Estimated by a model fitted to DFT

Within surrogate HSE06, a complex of Cl in place of one C atom and a Te atom occupying a Si site in 3C-SiC is found to have a binding energy (positive if they attract) (between neutral defects) of 0.78 eV.
Within ML-HSE06, the Se_O-V_O pair in o-HfO2 in Pca21 (remark: shallow levels aren't counted) is found to have a thermodynamic charge transition level (-2/-3) from the valence band of 5.81 eV.
Interstitial zinc diffusion in ZrO2 in P42/nmc (tetragonal, charge +2) was studied in surrogate r2SCAN, where its diffusion barrier equals 1.68 eV.
Within ML-predicted HSE06, the Ag_Sn-H_i complex in rutile SnO2 (remark: shallow levels aren't counted) is found to have a transition level above valence band (+1/0) of 0.52 eV.